Estimated by a model fitted to DFT

HfZrO4 in Pc, Cu-on-Hf substitution in the first coordination shell of Ga on the Zr sublattice, an ordered alloy by ML-estimated HSE06 → complex binding energy with E_F at the host's own trapped hole's level 0.7 eV
zircon-type HfSiO4, complex of Be substituting for Si and substitutional Sn on the Hf sublattice by ML-estimated HSE06 (remark: shallow levels aren't counted) → depth of the +1/0 level below the CBM 6.63 eV